Rough figures, taken from calculations and perturbed at random

S on the O sublattice and C at a site normally held by O side by side in m-HfO2 was studied in approximate HSE06 (remark: C_O–S_O(+4) may not be converged; a level of C_O–S_O may be missing), where its binding energy for C_O(+4) + S_O(0) → C_O–S_O(+4) equals 1.31 eV.
Within approximate HSE06, substitutional N on the C site and B occupying one C site on neighbouring sites in 4H-SiC is found to have a ε(+1/0) above the valence band maximum of -0.07 eV.